Predictions of a model fitted to DFT for real and hypothetical materials (not calculations):

| Crystal | Space group | Theory | Remark | Result |
|---|---|---|---|---|
| γ-Ca2GeO4(100) with a tetragonal Th2N2Te(103) overlayer | - | ML-r2SCAN+rVV10 | this method failed a lab check | work of separation 1.1 J/m² |
| amorphous zirconium aluminum silicon hafnium oxide (Zr0.43Al0.3Si0.17Hf0.1O1.85) | - | ML-r2SCAN+rVV10 | a learned potential made the glass | density 4.8 g/cm³ |
| FeNi6O7 | R-3 | ML-r2SCAN+U | - | bulk modulus 209 GPa |
| Y2Pd4SnSi3 | P-4m2 | ML-r²SCAN | - | bulk modulus 132 GPa |